1. monoclinic sodium metathioantimonite (NaSbS2) [C2/m, monoclinic], V_S: ML-DFT-HSE06 (remark: further charges may be stable) transition level ε(0/−1) measured from the VBM 0.93 eV
2. Pd2HfO6 [Pbcn], Pd on O's site: ML-DD-RSH-CAM (remark: further charges may be stable) transition level ε(0/−1) measured from the VBM 2.10 eV
3. orthorhombic scandium(III) molybdate, Sc_Mo: ML-DFT-HSE06 (remark: further charges may be stable) transition level ε(0/−1) measured from the VBM 3.06 eV
4. tetragonal InGaP2 [I-42d, tetragonal], P_Ga: ML-r²SCAN with HSE06 band edges (remark: further charges may be stable) transition level ε(0/−1) measured from the VBM 1.81 eV